Al6Cd2Co2Ni (space group P6mm), (0001) surface by ML-r²SCAN+rVV10 -> work function 4.20 eV